Estimates for ideal, clean interfaces

Crystal & Functional & Work per unit area to separate the interface into two free surfaces [J/m2] \\
\hline
P63/mmc Cr2AlC(0001) on Imm2 Cu2SnTe3(101) & estimated r2SCAN+rVV10 & 2.74 \\
fluorite CaF$_2$ (110)/cubic BAs (110) junction & estimated r2SCAN+rVV10 & 0.31 \\
Cmcm BaZnOS(010) on P4mm BaTiO3(210) & estimated r2SCAN+rVV10 & 0.82 \\
tetragonal MoO$_2$ (101)/TiSi$_2$ (010) [Fddd] junction & estimated r2SCAN+rVV10 & 2.39 \\
L10 MnPt (110)/tetragonal Zr$_5$Te$_4$ (100) junction & estimated r2SCAN+rVV10 & 1.74 \\
orthorhombic Ba$_2$ZnSb$_2$ (010)/rhombohedral BaGeF$_6$ (10-10) junction & estimated r2SCAN+rVV10 & 0.43 \\
Pnma TiSi(110) on P63/mmc Lu(0001) & estimated r2SCAN+rVV10 & 2.96 \\
hexagonal NiSb (0001)/trigonal PtSe$_2$ (0001) junction & estimated r2SCAN+rVV10 & 2.09 \\